Surrogate-model predictions

Calculations on cubic NbN (100) on Co₂Al₉ (001) with estimated r²SCAN+rVV10 yield a work of separation of 2.2 J/m².

Calculations on Cmcm TiSi2(010) on Pbcn V2C(110) with estimated r²SCAN+rVV10 yield a work of separation of 4.8 J/m².

With estimated r²SCAN+rVV10, we obtain for La(111) on Si-ended Mo5Si3(110) (W5Si3 structure) (remark: this method has passed no lab check, and failed one on pairs that react) a work of separation of 2.7 J/m².

With estimated r²SCAN+rVV10, we obtain for CuAl₂ (101) on Na (110) a work of separation of 1.2 J/m².

Calculations on P63/mmc Hf(0001) on Pnma CaSnO3(010) with estimated r²SCAN+rVV10 (remark: this method failed a lab check: work of separation) yield a work of separation of 4.7 J/m².